Values estimated by a neural network for possibly hypothetical materials (not calculations).

silver indium selenide (101)/cubic zirconia(111) by ML-r2SCAN+rVV10 with HSE06 band edges → ΔEv (AgInSe₂ relative to ZrO₂) 2.59 eV
Ba₃GaS₄Cl (#62) by ML-r2SCAN+rVV10 → valence-band hole effective mass 1.67 mₑ
Nb₄CN₂ (#12), neutral missing N atom, N-rich limit by ML-r2SCAN → defect formation enthalpy ΔHf 2.67 eV
Rb2HgF6 (Fm-3m), temperature: 300 by ML-r2SCAN → directionally averaged lattice thermal conductivity κl at 300 K for a monoisotopic composition (Peierls–Boltzmann equation, r2SCAN) 0.73 W m-1 K-1